Neural-network predictions (not simulated directly)

Zr21Fe3Co8C4(10-10) surface [P63/mmc, hexagonal] by ML-r²SCAN → work function 3.69 eV
NiAl(110) contact to ML InSe by ML-r2SCAN+rVV10 with HSE06 band edges (remark: this method failed a lab check) → electron barrier 0.49 eV
lutetium aluminum boron oxide glass (Lu0.84Al0.1B0.06O1.5) by ML-r2SCAN with HSE06's shift (remark: a learned potential made the glass; this method failed a lab check) → predicted Tauc gap 5.14 eV
Ta8VB18 [P6/mmm, hexagonal] by ML-r²SCAN → predicted band gap 0.00 eV
Sr3V10Ag7Ge6 [Pmmm] by ML-r²SCAN → formation energy -0.24 eV per atom
InSb0.125As0.875/Ga0.875Al0.125Sb, coherently strained to (001)-oriented InP by ML-HSE06 with spin–orbit coupling (remark: this method failed a lab check) → hole barrier from the first layer into the second -0.46 eV
film of rhombohedral NiS(02-21) on tetragonal CuAlS2(101) by ML-r2SCAN+rVV10 with HSE06 band edges (remark: this method failed a lab check) → electron barrier 2.18 eV
Y3Co4Ge4 [I-43m, cubic], Ge and Co on each other's sites, charge: 0 by ML-r²SCAN → energy to exchange two nearby atoms 2.04 eV
Zn2Si2PAs3 [C2, monoclinic] by ML-r²SCAN → electronic permittivity 10.6
LuBiS3 [Pnma, orthorhombic], point defect Ti_Bi by ML-HSE06 (remark: further charges may be stable) → transition level above valence band (+1/0) 1.09 eV
Na4HfO4 [P-1], P on O's site, in the growth that favours it most by ML-r2SCAN with HSE06 band edges (remark: further charges may be stable) → formation energy with Fermi level in mid gap 2.37 eV
Mg2SiN4(101) surface [P-4, tetragonal] by ML-r²SCAN → ionization energy 4.15 eV